Approximate values from a learned model for real and hypothetical materials (not first-principles results).

Q: What does ML-r2SCAN give for La2Rh2Ir [Immm, No. 71]?
A: The ħω_p is 3.51 eV.

Q: What does ML-r2SCAN give for Be17Al17Co2Au2 [R-3m, No. 166]?
A: The ħω_p is 4.00 eV.

Q: What does ML-r2SCAN give for TaNbIn [Ima2, No. 46]?
A: The ħω_p is 2.81 eV.

Task: estimate the ML-r2SCAN result for Y2Pd2Cu3 [C2/m, No. 12].
Answer: ħω_p 4.22 eV

Task: estimate the ML-r2SCAN result for TiAuMg6 [P4/mmm, No. 123].
Answer: ħω_p 3.54 eV

Q: What does ML-r2SCAN give for HfAl3Si [Pmma, No. 51]?
A: The ħω_p is 4.70 eV.

Q: What does ML-r2SCAN give for Ca8NiIn3 [P2/m, No. 10]?
A: The ħω_p is 2.11 eV.

Q: What does ML-r2SCAN give for Er4Ga10Pd3C3 [P321, No. 150]?
A: The ħω_p is 2.91 eV.

Q: What does ML-r2SCAN give for Zr5Pb3Se [P6_3/mcm, No. 193]?
A: The ħω_p is 2.30 eV.

Q: What does ML-r2SCAN give for Zr12SnSb3 [Pmmm, No. 47]?
A: The ħω_p is 3.19 eV.

Task: estimate the ML-r2SCAN result for La2PtSn4 [Amm2].
Answer: ħω_p 3.47 eV

Q: What does ML-r2SCAN give for Y2Ir5Si2 [P4/mmm, No. 123]?
A: The ħω_p is 3.60 eV.

Q: What does ML-r2SCAN give for InSrSi2 [Pmc2_1, No. 26]?
A: The ħω_p is 3.63 eV.

Task: estimate the ML-r2SCAN result for Sc2NiCu [Fm-3m, No. 225].
Answer: ħω_p 5.72 eV

Q: What does ML-r2SCAN give for Co2ZnGe [P4/mmm]?
A: The ħω_p is 4.17 eV.

Task: estimate the ML-r2SCAN result for Fe6NiGaN2 [Fm-3m, No. 225].
Answer: ħω_p 2.85 eV

Task: estimate the ML-r2SCAN result for Hf10Zr2TlC11 [I4/m].
Answer: ħω_p 3.29 eV

Q: What does ML-r2SCAN give for Sc3PtSi3 [Pnma, No. 62]?
A: The ħω_p is 2.22 eV.

Task: estimate the ML-r2SCAN result for Ta3Ti3Si2Ag2 [P-6m2, No. 187].
Answer: ħω_p 2.49 eV

Q: What does ML-r2SCAN, from the Fermi surface give for Mn5Cu6 [I4/mmm, No. 139]?
A: The direction-averaged plasma frequency is 3.99 eV.

Q: What does ML-r2SCAN give for Sr3Mg2Nb6Pd3Rh3 [Cmm2, No. 35]?
A: The ħω_p is 2.36 eV.

Q: What does ML-r2SCAN give for TiRhZn [P-3m1]?
A: The ħω_p is 2.93 eV.

Task: estimate the ML-r2SCAN result for BaPtInSn [Amm2, No. 38].
Answer: ħω_p 3.74 eV

Q: What does ML-r2SCAN give for Sc5Mg2GePd2 [P4/mbm, No. 127]?
A: The ħω_p is 2.32 eV.

Q: What does ML-r2SCAN give for Y2Pd3SnAl2 [P3m1, No. 156]?
A: The ħω_p is 4.41 eV.

Task: estimate the ML-r2SCAN, from the Fermi surface result for Mg2Cu3Ga [P-3m1, No. 164].
Answer: direction-averaged plasma frequency 7.33 eV

Task: estimate the ML-r2SCAN result for Y12Re6Pt [Im-3].
Answer: ħω_p 1.77 eV

Task: estimate the ML-r2SCAN result for LaPd2Au3 [Imm2, No. 44].
Answer: ħω_p 3.05 eV

Q: What does ML-r2SCAN give for W5Mo7 [C2/m, No. 12]?
A: The ħω_p is 7.32 eV.

Q: What does ML-r2SCAN give for Ti7Al8VGe8 [P3m1]?
A: The ħω_p is 2.32 eV.

Task: estimate the ML-r2SCAN result for CaLaCu3Ni4Pt3 [P1].
Answer: ħω_p 2.83 eV

Q: What does ML-r2SCAN give for Er2MgGa9 [P4/mmm]?
A: The ħω_p is 6.28 eV.